Machine-learning estimates, not calculations

## baddeleyite (zirconia), complex formed by a Fe dopant on a Zr site and a N dopant on an O site (Fe(Zr)–N(O))
ML-HSE06 results
remark: shallow levels aren't counted
transition level above valence band (-2/-3): 3.75 eV

## wurtzite aluminum nitride, complex formed by a Fe dopant on an Al site and a Sr dopant on an Al site (Fe(Al)–Sr(Al))
ML-estimated HSE06 results
remark: shallow levels aren't counted
transition level above valence band (+2/+1): 0.12 eV

## monoclinic hafnium oxide (P21/c, #14), complex formed by a Hf antisite on the O site and a vanadium interstitial
ML-HSE06 results
binding energy (positive if they attract) (Hf_O(+2) + vanadium_i(+1) → Hf_O–vanadium_i(+3)): 1.15 eV

## silicon-I, complex formed by substitutional Pd and substitutional Sn (Pd(Si)–Sn(Si))
surrogate HSE06 results
remark: shallow levels aren't counted
transition level below conduction band (+1/0): 0.78 eV

## carbon (Fd-3m, #227), complex formed by substitutional P and substitutional Sb (P(C)–Sb(C))
ML-HSE06 results
remark: shallow levels aren't counted
transition level above valence band (0/-1): 4.9 eV

## 4H-silicon carbide, complex formed by an Au dopant on a Si site and a Ti dopant on a Si site (Au(Si)–Ti(Si))
surrogate HSE06 results
binding energy (positive if they attract) (Au_Si(0) + Ti_Si(0) → Au_Si–Ti_Si(0)): 0.17 eV

## alpha-quartz silica, complex formed by an As dopant on a Si site and a Cu interstitial (As(Si)–Cu(i))
estimated HSE06 results
remark: shallow levels aren't counted
transition level above valence band (+2/+1): 2.25 eV

## rocksalt tantalum carbide (Fm-3m, #225), vacancy-assisted diffusion of substitutional Pd on C sites
ML-predicted r2SCAN results
migration barrier: 3.91 eV